# Neural-network predictions for real and hypothetical materials

TiPt₅Ta (space group Cmcm); ML-DFT (r2SCAN); estimated band gap: 0.00 eV
Mg2In4Al (space group P1); ML-DFT (r2SCAN); estimated band gap: 0.00 eV